# Surrogate-model predictions for known or invented materials (not calculations)

Task: estimate the ML-HSE06 result for C on As's site in InAs (F-43m) (remark: further charges may be stable).
Answer: charge-state transition level (0/−) referenced to the VBM 0.03 eV